Rough figures, taken from calculations and perturbed at random.

[approximate HSE06] The pair binding energy (positive = bound) for neutral pair from neutral constituents for the H–H complex (H_i–H_i) in bixbyite In2O3 (Ia-3, no. 206) is -0.18 eV.
Density functional theory with approximate HSE06 puts the pair binding energy (positive = bound) for neutral pair from neutral constituents for the Na–Cl complex (Na_Zn–Cl_S) in cubic ZnS at 3.94 eV.
Our approximate r2SCAN+rVV10 with HSE06 band edges estimate of the valence band offset E_v(bottom layer) − E_v(top layer) for a lanthanum oxychloride/arsenene van der Waals heterostructure (remark: this method failed a lab check: barrier for holes) is about 2.6 eV.
Property: upper-bound migration barrier for 2D percolation within the (1 0 0) plane; system: C_i diffusion in monoclinic HfO2 (P21/c, no. 14, net charge +4); approximate r2SCAN value: about 1.53 eV.
As for Si on Al's site next to a vacancy of La in rhombohedral LaAlO3 (R-3c) (remark: the host may rearrange around Si_Al–v_La(0)), the pair binding energy (positive = bound) for neutral pair from neutral constituents with approximate HSE06 comes out at 5.0 eV.
Modelling Ag migration by the vacancy mechanism in TiSi2 (Fddd, C54, on Ti's site, paired with a vacancy of Ti) with approximate r2SCAN, one finds that the E_mig along [0 1 1] is 4.46 eV.
As for the S–S complex (S_As–S_As) in CuAu-I ordered In0.5Ga0.5As (an ordered alloy), the pair binding energy (positive = bound) for E_F at the VBM with approximate HSE06 comes out at 0.2 eV.
